Surrogate-model predictions

crystal	symmetry	case	theory	remark	result
h-BN	-	I_N substitutional defect next to a vacancy on the N sublattice	ML-predicted HSE06	shallow levels aren't counted	E_C − ε(+2/+1) 3.54 eV
HfZrO4	Pc	first-neighbour pair formed by C substituting for Zr and N substituting for O, an ordered alloy	estimated HSE06	shallow levels aren't counted	charge transition level (+1/-1) below the conduction band minimum 3.29 eV
hexagonal La2O3	P-3m1	interstitial Cr paired with a F atom at an interstitial site	ML-HSE06	shallow levels aren't counted	ε(-2/-3) measured down from the conduction band edge 0.11 eV
monoclinic ZrO2	-	Ga on Zr's site next to Mn on Zr's site	surrogate HSE06	shallow levels aren't counted	CBM-referenced depth of ε(-3/-4) 0 eV